Estimated by a model fitted to DFT

LuMg(111)/cubic TaN(100) was studied in ML-estimated r2SCAN+rVV10, where its work of separation equals 2.4 J/m².
Ag₃AsS₄(010)/La₃TaO₇(110) was studied in ML-estimated r2SCAN+rVV10, where its work of separation equals 0.78 J/m².
NiSb₂(010)/YH₂(111) was studied in ML-estimated r2SCAN+rVV10, where its work of separation equals 1.38 J/m².
tetragonal MoO₂(101)/TiO(001) was studied in ML-estimated r2SCAN+rVV10, where its work of separation equals 2.82 J/m².
In(001)/GaF₃(101̄4) was studied in ML-estimated r2SCAN+rVV10 (remark: this method failed a lab check: work of separation), where its work of separation equals 0.51 J/m².
Within ML-estimated r2SCAN+rVV10, TlAgTe(001)/Ba₅Nb₄O₁₅(0001) is found to have a work of separation of 0.48 J/m².
Cu₂SiSe₃(010)/Mg₃Nb₆O₁₁(112̄0) was studied in ML-estimated r2SCAN+rVV10, where its work of separation equals 1.17 J/m².
Within ML-estimated r2SCAN+rVV10, Sc(0001) deposited on Al₂O₃(100) (β-gallia type) (remark: this method failed a lab check: a work of adhesion's change between two substrates) is found to have a work of separation of 1.42 J/m².
YSi(001)/hexagonal Si₃N₄(101̄0) was studied in ML-estimated r2SCAN+rVV10 (remark: this method failed a lab check: work of separation), where its work of separation equals 2.42 J/m².
Nb₃Sn(111)/hexagonal BN(0001) was studied in ML-estimated r2SCAN+rVV10 (remark: this method failed a lab check: work of separation), where its work of separation equals 0.57 J/m².
FeSn(101̄0)/K₂Pt(111) was studied in ML-estimated r2SCAN+rVV10 (remark: this method failed a lab check: work of separation), where its work of separation equals 1.21 J/m².
Within ML-estimated r2SCAN+rVV10, YbHg(100)/B₆O(101̄1) (remark: this method failed a lab check: work of separation) is found to have a work of separation of 3.22 J/m².
RuAl₂(001)/SnO₂(100) was studied in ML-estimated r2SCAN+rVV10, where its work of separation equals 2.65 J/m².
R-3c IrF3(01-12) on P63mc AlN(10-10) was studied in ML-estimated r2SCAN+rVV10, where its work of separation equals 1.83 J/m².
Within ML-estimated r2SCAN+rVV10, Co₂Si(101)/CaAl₄O₇(100) (remark: this method failed a lab check: work of separation) is found to have a work of separation of 1.07 J/m².
LaYO₃(100)/KH(100) was studied in ML-estimated r2SCAN+rVV10, where its work of separation equals 0.6 J/m².